{"formula": "monoclinic SnTe2 (tin ditelluride)", "sg": "P21/c, monoclinic", "case": "Ni_i", "xc": "an ML model of the study of a defect (r2SCAN, against HSE06's band edges)", "remark": "further charges may be stable", "ΔHf of the defect at EF = E_VBM + Eg/2 in its most favorable growth limit [eV]": 1.1}
{"formula": "SrNb8O14", "sg": "Pbam", "case": "interstitial H", "xc": "an ML model of the study of a defect (r2SCAN, against HSE06's band edges)", "remark": "further charges may be stable", "ΔHf of the defect at EF = E_VBM + Eg/2 in its most favorable growth limit [eV]": 0.0}
{"formula": "trigonal Bi2Ge2S5", "sg": "P-3m1, trigonal", "case": "Li_i", "xc": "an ML model of the study of a defect (r2SCAN+rVV10, against HSE06's band edges)", "remark": "further charges may be stable", "ΔHf of the defect at EF = E_VBM + Eg/2 in its most favorable growth limit [eV]": 0.2}
{"formula": "rhombohedral RbSe2Y", "sg": "R-3m, rhombohedral", "case": "Cl_Se", "xc": "an ML model of the study of a defect (r2SCAN+rVV10, against HSE06's band edges, with one trapped carrier's self-interaction removed)", "remark": "further charges may be stable", "ΔHf of the defect at EF = E_VBM + Eg/2 in its most favorable growth limit [eV]": -0.4}
{"formula": "Ge(SO3)2", "sg": "P21/c", "case": "Sb on Ge's site, in the growth that favours it most", "xc": "ML-r2SCAN with HSE06 band edges", "remark": "further charges may be stable", "defect formation energy with EF halfway between the VBM and CBM [eV]": 1.6}
{"formula": "monoclinic ScNbO4 (scandium niobate)", "sg": "P2/c, monoclinic", "case": "Cr_Nb", "xc": "an ML model of the study of a defect (r2SCAN, against HSE06's band edges, with one trapped carrier's self-interaction removed)", "remark": "further charges may be stable", "ΔHf of the defect at EF = E_VBM + Eg/2 in its most favorable growth limit [eV]": 0.3}
{"formula": "trigonal Ba3ZnNb2O9 (barium zinc niobate)", "sg": "P-3m1, trigonal", "case": "Dy_Ba, in the growth limit that most favours this defect", "xc": "ML-r2SCAN with HSE06 band edges", "remark": "further charges may be stable", "defect formation energy with EF halfway between the VBM and CBM [eV]": 0.3}
{"formula": "monoclinic Al2InP3", "sg": "Cc, monoclinic", "case": "H_i", "xc": "an ML model of the study of a defect (r2SCAN, against HSE06's band edges)", "remark": "further charges may be stable", "ΔHf of the defect at EF = E_VBM + Eg/2 in its most favorable growth limit [eV]": 1.9}
{"formula": "orthorhombic CaGa2O4 (calcium gallate)", "sg": "Pna21, orthorhombic", "case": "V_Ga, in the growth limit that most favours this defect", "xc": "ML-r2SCAN with HSE06 band edges", "remark": "further charges may be stable", "defect formation energy with EF halfway between the VBM and CBM [eV]": 4.6}
{"formula": "orthorhombic Ca2SnO4 (calcium orthostannate)", "sg": "Pbam, orthorhombic", "case": "Ni_Sn, in the growth limit that most favours this defect", "xc": "ML-r2SCAN with HSE06 band edges", "remark": "further charges may be stable", "defect formation energy with EF halfway between the VBM and CBM [eV]": 1.0}
{"formula": "orthorhombic ordered Zn0.5Cd0.5Te", "sg": "Pmm2, orthorhombic", "case": "Ag_Cd", "xc": "an ML model of the study of a defect (r2SCAN+rVV10, against HSE06's band edges, with one trapped carrier's self-interaction removed)", "remark": "further charges may be stable", "ΔHf of the defect at EF = E_VBM + Eg/2 in its most favorable growth limit [eV]": 0.0}
{"formula": "monoclinic CuInS5Zn3", "sg": "Cm, monoclinic", "case": "Zn_In, in the growth limit that most favours this defect", "xc": "ML-r2SCAN+rVV10 with HSE06 band edges", "remark": "further charges may be stable", "defect formation energy with EF halfway between the VBM and CBM [eV]": -0.2}
{"formula": "LaCl3", "sg": "P63/m", "case": "La vacancy, in the growth that favours it most", "xc": "ML-r2SCAN+rVV10 with HSE06 band edges", "remark": "further charges may be stable", "defect formation energy with EF halfway between the VBM and CBM [eV]": 1.7}
{"formula": "monoclinic C3La2N6", "sg": "C2/m, monoclinic", "case": "H_i, in the growth limit that most favours this defect", "xc": "ML-r2SCAN with HSE06 band edges", "remark": "further charges may be stable", "defect formation energy with EF halfway between the VBM and CBM [eV]": 1.0}
{"formula": "half-Heusler AlGeLi", "case": "Cr_Li, in the growth limit that most favours this defect", "xc": "ML-r2SCAN with HSE06 band edges", "remark": "further charges may be stable", "defect formation energy with EF halfway between the VBM and CBM [eV]": 1.0}
{"formula": "Y2GeTe4", "sg": "C2/m", "case": "Zr on Y's site, in the growth that favours it most", "xc": "ML-r2SCAN+rVV10 with HSE06 band edges", "remark": "further charges may be stable", "defect formation energy with EF halfway between the VBM and CBM [eV]": 0.5}
{"formula": "Ba12BiV7O32", "sg": "Cm", "case": "V vacancy, in the growth that favours it most", "xc": "ML-r2SCAN with HSE06 band edges", "remark": "further charges may be stable", "defect formation energy with EF halfway between the VBM and CBM [eV]": 4.2}
{"formula": "rhombohedral AlAsCdSe", "sg": "R3m, rhombohedral", "case": "F_Se", "xc": "an ML model of the study of a defect (r2SCAN+rVV10, against HSE06's band edges, with one trapped carrier's self-interaction removed)", "remark": "further charges may be stable", "ΔHf of the defect at EF = E_VBM + Eg/2 in its most favorable growth limit [eV]": 1.4}
{"formula": "Al36AsN35", "sg": "P63/mcm", "case": "interstitial H", "xc": "an ML model of the study of a defect (r2SCAN, against HSE06's band edges)", "remark": "further charges may be stable", "ΔHf of the defect at EF = E_VBM + Eg/2 in its most favorable growth limit [eV]": 1.3}
{"formula": "Ca3ZnNb2O9", "sg": "P-3m1", "case": "O vacancy, in the growth that favours it most", "xc": "ML-r2SCAN with HSE06 band edges", "remark": "further charges may be stable", "defect formation energy with EF halfway between the VBM and CBM [eV]": -0.7}
{"formula": "rhombohedral IrLu3O6", "sg": "R-3, rhombohedral", "case": "Mg_i", "xc": "an ML model of the study of a defect (r2SCAN, against HSE06's band edges)", "remark": "further charges may be stable", "ΔHf of the defect at EF = E_VBM + Eg/2 in its most favorable growth limit [eV]": 4.0}
{"formula": "hexagonal OSW", "sg": "P-6m2, hexagonal", "case": "V_S, in the growth limit that most favours this defect", "xc": "ML-r2SCAN+rVV10 with HSE06 band edges", "remark": "further charges may be stable", "defect formation energy with EF halfway between the VBM and CBM [eV]": 2.3}
{"formula": "monoclinic Al2GaInMn2Se2Te6", "sg": "Pm, monoclinic", "case": "H_i", "xc": "an ML model of the study of a defect (r2SCAN+rVV10, against HSE06's band edges)", "remark": "further charges may be stable", "ΔHf of the defect at EF = E_VBM + Eg/2 in its most favorable growth limit [eV]": 1.4}
{"formula": "Te2SO7", "sg": "Pmn21", "case": "Tb on Te's site, in the growth that favours it most", "xc": "ML-r2SCAN+rVV10 with HSE06 band edges", "remark": "further charges may be stable", "defect formation energy with EF halfway between the VBM and CBM [eV]": 0.4}